Estimated by a model fitted to DFT

Task: estimate the surrogate r2SCAN result for the +1 state of the Re interstitial in SiC (3C).
Answer: energy barrier for diffusion (excluding formation) 2.35 eV

Task: estimate the ML-estimated HSE06 result for an oxygen interstitial beside yttrium substituting for hafnium in polar orthorhombic HfO2 (remark: shallow levels aren't counted).
Answer: ε(+2/+1) referenced to the valence band edge 0.52 eV